Wherever a method is named below, the value is a machine-learned estimate of what it would give, not a calculation or measurement. Some random noise has been added.

For a system consisting of the Cr(110)/baddeleyite-structured ZrO2(111) interface after the addition of 10.1 atoms of H per square nanometre (remark: not checked against measurements), the surrogate r2SCAN relaxed interfacial work of separation is about 1.0 J m-2.
If surrogate r²SCAN+rVV10 is used for the RuAl(110)/NiGe(011) boundary decorated with a sheet density of 8.4e14 C atoms per cm² (remark: this method has passed no lab check, and failed one on pairs that react), the resulting relaxed separation work is 2.2 J m-2.
Note on Mo2N(001) coated with CuPd(110), with 4.2 atoms of B per square nanometre at the boundary (remark: not checked against measurements): relaxed work of adhesion with surrogate r2SCAN is about 2.3 J m-2.
For Ni(111) in contact with Pt-terminated PtCoO2(0001) across an interface containing Ti at a coverage of 0.44 ML (remark: not checked against measurements), the relaxed separation work at the surrogate r2SCAN level of theory is 3.2 J m-2.
For the Ag(001)/WO2(111) interface with O at a dose of 8.2e14 cm^-2 (remark: not checked against measurements), the relaxed work of adhesion expected from surrogate r2SCAN is 0.4 J m-2.
